Estimated by a model fitted to DFT

| crystal | theory | remark | result |
|---|---|---|---|
| P6/mmm TaB2(10-12) on Pca21 PtGeSe(010) | surrogate r2SCAN+rVV10 | this method failed a lab check: work of separation | work of separation per unit area 2.16 J/m2 |
| Fe3Al(100) [Fm-3m]/MgCu2(110) [Fd-3m] | surrogate r2SCAN+rVV10 | - | work of separation per unit area 3.26 J/m2 |
| Cr3C2(001) [Pnma]/BaTiO3(100) [Amm2] | surrogate r2SCAN+rVV10 | this method failed a lab check: work of separation | work of separation per unit area 3.38 J/m2 |
| C2/m Sr2Ru3O10(10-1) on Im-3m Fe(100) | surrogate r2SCAN+rVV10 | - | work of separation per unit area 4 J/m2 |
| Pm-3m NdHg(110) on I4/mmm NbGa3(112) | surrogate r2SCAN+rVV10 | - | work of separation per unit area 2.18 J/m2 |
| Nb6C5(021) [C2/m]/ScSi(010) [Cmcm] | surrogate r2SCAN+rVV10 | - | work of separation per unit area 2.57 J/m2 |
| TiSe2(0001) [P-3m1]/Hf(10-11) [P63/mmc] | surrogate r2SCAN+rVV10 | - | work of separation per unit area 2.6 J/m2 |
| La(001) in contact with NaTaO3(001) (orthorhombic perovskite type) | surrogate r2SCAN+rVV10 | this method failed a lab check: a work of adhesion's change between two substrates | interface separation energy 1.4 J/m2 |
| ZrC(100) [Fm-3m]/PbBr2(001) [Pnma] | surrogate r2SCAN+rVV10 | this method failed a lab check: work of separation | work of separation per unit area 0.54 J/m2 |
| MgB2(10-11) [P6/mmm]/AgI(111)A [F-43m] | surrogate r2SCAN+rVV10 | this method failed a lab check: work of separation | work of separation per unit area 0.8 J/m2 |
| P63/mmc TaS2(0001) on Im-3m Nb(110) | surrogate r2SCAN+rVV10 | - | work of separation per unit area 2.95 J/m2 |
| InBi(001) [P4/nmm]/BAs(100) [F-43m] | surrogate r2SCAN+rVV10 | this method failed a lab check: work of separation | work of separation per unit area 0.88 J/m2 |